Surrogate-model predictions

| crystal | functional | remark | work per unit area to separate the interface into two free surfaces [J/m2] |
|---|---|---|---|
| TiAl(110)/CaI2(0001) interface | ML-r2SCAN+rVV10 | this method failed a lab check: work of separation | 0.27 |